At the ML-DFT (r2SCAN) level, ScAl2MoO6 (R-3m, #166) shows a bulk elastic modulus of 208 GPa.

At the ML-DFT (PBEsol) level, HfMgZrGa (R3, #146) shows a bulk elastic modulus of 94 GPa.